In2Ga7CuGe10 (R3m), In and Ga on each other's sites, charge: 0 / ML-r2SCAN+rVV10 / energy to exchange two nearby atoms -0.11 eV